ML-HSE06 + SOC predicts that Zn0.0625Mg0.9375S0.875Se0.125/Cd0.0625Mg0.9375S on Zn0.625Cd0.375Se(001) (remark: this method failed a lab check) has an electron barrier from the first layer into the second of -0.06 eV.

ML-HSE06 + SOC predicts that Al0.0625Ga0.9375As0.5Sb0.5/In0.625Ga0.375As0.8125Sb0.1875 on InP(001) (remark: this method failed a lab check) has an electron barrier from the first layer into the second of -0.55 eV.